# Neural-network predictions for materials that may not exist (not calculations)

## lead orthovanadate (Pb3V2O8) (C2, #5)
ML-DFT-r2SCAN results
bulk modulus under hydrostatic loading: 39 GPa

## CuAu5 (Cmmm, #65)
ML-DFT-r2SCAN results
bulk modulus under hydrostatic loading: 154 GPa

## NiSF2 (R-3m, #166)
ML-r²SCAN+U+rVV10 results
bulk modulus under hydrostatic loading: 31 GPa

## CaFeScO4 (P4/nmm)
ML-r²SCAN+U results
bulk modulus under hydrostatic loading: 153 GPa

## Mn3ZnGa3Ag4 (P21/c, #14)
ML-DFT-r2SCAN results
bulk modulus under hydrostatic loading: 89 GPa

## CaCd15Be8O24 (P1, #1)
ML-DFT-r2SCAN results
bulk modulus under hydrostatic loading: 127 GPa

## CaCu2O2 (P-1, #2)
ML-DFT-r2SCAN results
bulk modulus under hydrostatic loading: 77 GPa

## ClOF3 (P212121)
ML-r²SCAN+rVV10 results
bulk modulus under hydrostatic loading: 12 GPa

## CaEuAuBi (F-43m, #216)
ML-r²SCAN+rVV10 results
bulk modulus under hydrostatic loading: 49 GPa

## LaScPd2 (P4/mmm)
ML-DFT-r2SCAN results
bulk modulus under hydrostatic loading: 92 GPa

## sodium hexachlororhodate(III) (Na3RhCl6) (P-31c, #163)
ML-r²SCAN+U results
bulk modulus under hydrostatic loading: 23 GPa

## Zr2SiTe4 (P2/m, #10)
ML-r²SCAN+rVV10 results
bulk modulus under hydrostatic loading: 31 GPa

## LaNi2Pd11Pt2 (C2/m)
ML-DFT-r2SCAN results
bulk modulus under hydrostatic loading: 166 GPa

## WCrSi2 (P4mm, #99)
ML-DFT-r2SCAN results
bulk modulus under hydrostatic loading: 241 GPa

## Y8MnTe3S4 (R-3m, #166)
ML-DFT-r2SCAN results
bulk modulus under hydrostatic loading: 72 GPa

## Sr8Sc6Sb7Mo6 (C2/m, #12)
ML-DFT-r2SCAN results
bulk modulus under hydrostatic loading: 50 GPa